These calculated values have been blurred a little, so none is exact

monoclinic HfO2 (P21/c), complex of the V_O defect and substitutional Zr on the Hf site at nearest-neighbour separation by approximate HSE06 => neutral-state association energy 0.12 eV
4H-SiC (P63mc), O at an interstitial site in the first coordination shell of Mg on the Si sublattice by approximate HSE06 => association energy for Mg_Si(-1) + O_i(0) → Mg_Si–O_i(-1) 1.67 eV
cubic InP (F-43m), first-neighbour pair formed by substitutional O on the P site and O on the P sublattice by approximate HSE06 => E_C − ε(+2/0) 0.74 eV
monoclinic Ga2O3, Sn replacing a Ga atom beside substitutional Ca on the Ga sublattice by approximate HSE06 => +1/0 ionization level above the VBM 0.16 eV
zinc-blende GaAs (F-43m), Cu on Ga's site next to Si on Ga's site by approximate HSE06 (remark: at or just beyond a band edge in HSE06) => (+1/0) level measured from the valence band maximum -0.04 eV
monoclinic ZrO2, missing O atom beside a Ca_Zr substitution by approximate HSE06 => E(-1/-2) − E_VBM 4.97 eV
alpha-Al2O3 (R-3c), 1NN complex of the C_O substitutional defect with the Zr_Al substitutional defect by approximate HSE06 (remark: C_O–Zr_Al(-2) is lower with its parts further apart; C_O–Zr_Al(-2) has rearranged away from the named sites; the host may rearrange around C_O–Zr_Al(-2)) => -1/-2 thermodynamic level (from VBM) 7.33 eV
silicon, extra, interstitial C atom next to interstitial H by approximate HSE06 => pair binding energy at total charge 0 2.69 eV
HfZrO4 (Pc), substitutional W on the Hf site directly beside the Mg-on-Hf substitution, an ordered alloy by approximate HSE06 (remark: some electrons of Mg_Hf–W_Hf(-6) may be the host's own; Mg_Hf–W_Hf(-6) may not be converged; some electrons of W_Hf(-6) may be the host's own; W_Hf(-6) may not be converged; the host may rearrange around W_Hf(-6)) => binding energy at E_F = the conduction band's bottom -0.96 eV
SiO2 (P3221), Be migration by the interstitial mechanism, α-quartz, charge +2 by approximate HSE06 => energy barrier for diffusion (excluding formation) (along [0 0 1]) 0.52 eV
wurtzite GaN (P63mc), nearest-neighbor pair of a missing nitrogen atom and substitutional scandium on the gallium sublattice by approximate HSE06 => +2/+1 thermodynamic level below the CBM 2.63 eV
wurtzite AlN, Ti on the Al sublattice as a nearest neighbour of Be at a site normally held by Al by approximate HSE06 => equilibrium binding energy at mid-gap 0.65 eV